# Values estimated by a neural network for materials that may not exist

ML-r²SCAN+rVV10 with HSE06 band edges run on Fm-3m SrSe(100)/P4_2/nmc HfO2(100) interface finished: valence offset (film less substrate) = 2.4 eV